Approximate values from a learned model (not first-principles results):

Within ML-r2SCAN meta-GGA, amorphous Ca<sub>50</sub>Ti<sub>20</sub>Y<sub>17</sub>W<sub>13</sub> alloy (remark: a learned potential made the glass) is found to have a volumetric mass density of 3.47 g/cm^3. Within ML-r2SCAN+rVV10, a-Se<sub>62</sub>Ge<sub>19</sub>Si<sub>19</sub> (remark: a learned potential made the glass) is found to have a volumetric mass density of 3.81 g/cm^3. Within ML-r2SCAN+rVV10, a-Si<sub>0.77</sub>Ta<sub>0.23</sub>O<sub>1.15</sub>N<sub>0.65</sub> (remark: a learned potential made the glass) is found to have a volumetric mass density of 4.21 g/cm^3. a-Si<sub>0.77</sub>Ca<sub>0.23</sub>O<sub>1.52</sub>N<sub>0.17</sub> was studied in ML-r2SCAN+rVV10 (remark: a learned potential made the glass), where its volumetric mass density equals 2.57 g/cm^3. a-SiO<sub>2</sub>-Al<sub>2</sub>O<sub>3</sub>-MgO (molar ratio 60.7:19:20.2) was studied in ML-r2SCAN+rVV10 (remark: a learned potential made the glass), where its volumetric mass density equals 2.63 g/cm^3. Within ML-r2SCAN+rVV10, a-ZrO<sub>2</sub>-MgO (molar ratio 71:29) (remark: a learned potential made the glass) is found to have a volumetric mass density of 4.97 g/cm^3. amorphous Co<sub>85</sub>Hf<sub>9</sub>Zr<sub>6</sub> alloy was studied in ML-r2SCAN meta-GGA (remark: a learned potential made the glass), where its volumetric mass density equals 9.62 g/cm^3. a-HfO<sub>2</sub>-SiO<sub>2</sub>-Al<sub>2</sub>O<sub>3</sub> (molar ratio 49.7:42.2:8.1) was studied in ML-r2SCAN+rVV10 (remark: a learned potential made the glass), where its volumetric mass density equals 5.67 g/cm^3. amorphous Ti49B29Co22 was studied in ML-r2SCAN meta-GGA (remark: a learned potential made the glass), where its volumetric mass density equals 5.56 g/cm^3. Within ML-r2SCAN+rVV10, amorphous Hf72Al28 oxynitride with 19% N (remark: a learned potential made the glass) is found to have a volumetric mass density of 8.34 g/cm^3. Within ML-r2SCAN+rVV10, a-Ta<sub>2</sub>O<sub>5</sub>-Na<sub>2</sub>O-Al<sub>2</sub>O<sub>3</sub>-HfO<sub>2</sub> (molar ratio 34.3:34.3:21.9:9.5) (remark: a learned potential made the glass) is found to have a volumetric mass density of 5.52 g/cm^3. Within ML-r2SCAN+rVV10, a-Zr<sub>77</sub>Sr<sub>13</sub>Te<sub>10</sub> (remark: a learned potential made the glass) is found to have a volumetric mass density of 5.77 g/cm^3. Within ML-r2SCAN+rVV10, amorphous Ba57Y31Al12 oxide (remark: a learned potential made the glass) is found to have a volumetric mass density of 5.16 g/cm^3. Within ML-r2SCAN+rVV10, a-Te<sub>50</sub>Ge<sub>20</sub>In<sub>19</sub>Ag<sub>11</sub> (remark: a learned potential made the glass) is found to have a volumetric mass density of 6.02 g/cm^3. a-Te<sub>46</sub>Ge<sub>27</sub>Se<sub>27</sub> was studied in ML-r2SCAN+rVV10 (remark: a learned potential made the glass), where its volumetric mass density equals 4.97 g/cm^3. a-Se<sub>38</sub>Sb<sub>32</sub>Hf<sub>20</sub>Te<sub>10</sub> was studied in ML-r2SCAN+rVV10 (remark: a learned potential made the glass), where its volumetric mass density equals 6.86 g/cm^3. Within ML-r2SCAN+rVV10, amorphous Si54Ge14Se32 (remark: a learned potential made the glass) is found to have a volumetric mass density of 3.54 g/cm^3. amorphous W<sub>47</sub>Ni<sub>41</sub>Ta<sub>12</sub> alloy was studied in ML-r2SCAN meta-GGA (remark: a learned potential made the glass), where its volumetric mass density equals 15.65 g/cm^3. amorphous Te26Si26Ge10Se38 was studied in ML-r2SCAN+rVV10 (remark: a learned potential made the glass), where its volumetric mass density equals 3.95 g/cm^3. a-Si<sub>0.79</sub>La<sub>0.15</sub>Al<sub>0.06</sub>O<sub>0.2</sub>N<sub>1.13</sub> was studied in ML-r2SCAN+rVV10 (remark: a learned potential made the glass), where its volumetric mass density equals 3.70 g/cm^3. Within ML-r2SCAN+rVV10, amorphous TiO<sub>2</sub>/SiO<sub>2</sub>-doped Ta<sub>2</sub>O<sub>5</sub> (15.8 mol% TiO<sub>2</sub> and 8.8 mol% SiO<sub>2</sub>) (remark: a learned potential made the glass) is found to have a volumetric mass density of 6.97 g/cm^3. amorphous Ga26As9Se65 was studied in ML-r2SCAN+rVV10 (remark: a learned potential made the glass), where its volumetric mass density equals 4.57 g/cm^3. Within ML-r2SCAN+rVV10, a-ZnO-Na<sub>2</sub>O-MgO (molar ratio 73.2:9.3:17.5) (remark: a learned potential made the glass) is found to have a volumetric mass density of 4.60 g/cm^3. Within ML-r2SCAN+rVV10, a-SiO<sub>2</sub>-WO<sub>3</sub>-B<sub>2</sub>O<sub>3</sub> (molar ratio 51.1:35.2:13.6) (remark: a learned potential made the glass) is found to have a volumetric mass density of 3.47 g/cm^3.